# Approximate values from a learned model for possibly hypothetical materials

[ML-HSE06 with spin–orbit coupling] CdS₀.₅₆₂₅Se₀.₄₃₇₅/Al₀.₀₆₂₅Ga₀.₉₃₇₅Sb on In₀.₅Al₀.₅As(001) (remark: this method failed a lab check): barrier height for electrons going from CdS₀.₅₆₂₅Se₀.₄₃₇₅ to Al₀.₀₆₂₅Ga₀.₉₃₇₅Sb = 0.9 eV
[ML-HSE06 with spin–orbit coupling] In0.3125Ga0.6875As/In0.125Al0.875P on GaAs(001) (remark: this method failed a lab check): barrier height for electrons going from In₀.₃₁₂₅Ga₀.₆₈₇₅As to In₀.₁₂₅Al₀.₈₇₅P = 0.1 eV
[ML-HSE06 with spin–orbit coupling] Al0.875Ga0.125As/Al0.25Ga0.75As on AlAs0.375P0.625(001) (remark: this method failed a lab check): barrier height for electrons going from Al₀.₈₇₅Ga₀.₁₂₅As to Al₀.₂₅Ga₀.₇₅As = 0.3 eV
[ML-HSE06 with spin–orbit coupling] Cd₀.₁₂₅Mg₀.₈₇₅Se/ZnSe₀.₃₁₂₅Te₀.₆₈₇₅ on InAs(001) (remark: this method failed a lab check): barrier height for electrons going from Cd₀.₁₂₅Mg₀.₈₇₅Se to ZnSe₀.₃₁₂₅Te₀.₆₈₇₅ = 0.0 eV
[ML-HSE06 with spin–orbit coupling] Hg₀.₁₈₇₅Cd₀.₈₁₂₅S/Zn₀.₆₈₇₅Mg₀.₃₁₂₅Se on AlAs(001) (remark: this method failed a lab check): barrier height for electrons going from Hg₀.₁₈₇₅Cd₀.₈₁₂₅S to Zn₀.₆₈₇₅Mg₀.₃₁₂₅Se = 1.1 eV
[ML-HSE06 with spin–orbit coupling] In0.5Al0.5As0.375P0.625/Al0.8125Ga0.1875As0.6875P0.3125 on Ge(110) (remark: this method failed a lab check): barrier height for electrons going from In₀.₅Al₀.₅As₀.₃₇₅P₀.₆₂₅ to Al₀.₈₁₂₅Ga₀.₁₈₇₅As₀.₆₈₇₅P₀.₃₁₂₅ = 0.0 eV
[ML-HSE06 with spin–orbit coupling] In₀.₈₇₅Ga₀.₁₂₅As/In₀.₂₅Al₀.₇₅As₀.₄₃₇₅Sb₀.₅₆₂₅ on In₀.₁₂₅Al₀.₈₇₅Sb(001) (remark: this method failed a lab check): barrier height for electrons going from In₀.₈₇₅Ga₀.₁₂₅As to In₀.₂₅Al₀.₇₅As₀.₄₃₇₅Sb₀.₅₆₂₅ = 1.2 eV
[ML-HSE06 with spin–orbit coupling] In₀.₄₃₇₅Al₀.₅₆₂₅As₀.₉₃₇₅P₀.₀₆₂₅/Cd₀.₁₂₅Mg₀.₈₇₅S on Ge(110) (remark: this method failed a lab check): barrier height for electrons going from In₀.₄₃₇₅Al₀.₅₆₂₅As₀.₉₃₇₅P₀.₀₆₂₅ to Cd₀.₁₂₅Mg₀.₈₇₅S = 0.2 eV
[ML-HSE06 with spin–orbit coupling] In₀.₁₂₅Al₀.₈₇₅As/GaAs₀.₄₃₇₅P₀.₅₆₂₅ on Zn₀.₆₂₅Mg₀.₃₇₅Se(001) (remark: this method failed a lab check): barrier height for electrons going from In₀.₁₂₅Al₀.₈₇₅As to GaAs₀.₄₃₇₅P₀.₅₆₂₅ = 0.0 eV
[ML-HSE06 with spin–orbit coupling] Si₀.₂₁₈₇₅Ge₀.₇₈₁₂₅/Ge₀.₉₀₆₂₅Sn₀.₀₉₃₇₅ on Zn₀.₆₈₇₅Cd₀.₃₁₂₅S(110) (remark: this method failed a lab check): barrier height for electrons going from Si₀.₂₁₈₇₅Ge₀.₇₈₁₂₅ to Ge₀.₉₀₆₂₅Sn₀.₀₉₃₇₅ = -0.2 eV
[ML-HSE06 with spin–orbit coupling] In₀.₃₁₂₅Al₀.₆₈₇₅As₀.₁₈₇₅P₀.₈₁₂₅/Al₀.₁₂₅Ga₀.₈₇₅As on GaAs(001) (remark: this method failed a lab check): barrier height for electrons going from In₀.₃₁₂₅Al₀.₆₈₇₅As₀.₁₈₇₅P₀.₈₁₂₅ to Al₀.₁₂₅Ga₀.₈₇₅As = 0.0 eV
[ML-HSE06 with spin–orbit coupling] In0.9375Ga0.0625As/In0.9375Al0.0625As0.4375P0.5625 on InP(001) (remark: this method failed a lab check): barrier height for electrons going from In₀.₉₃₇₅Ga₀.₀₆₂₅As to In₀.₉₃₇₅Al₀.₀₆₂₅As₀.₄₃₇₅P₀.₅₆₂₅ = 0.3 eV